These calculated values have been blurred a little, so none is exact

With approximate HSE, we obtain for Hf-site Ga in monoclinic ordered Hf0.5Zr0.5O2 [Pc, #7] (atomically ordered alloy) an acceptor ionization energy (0/-1) of 1.23 eV.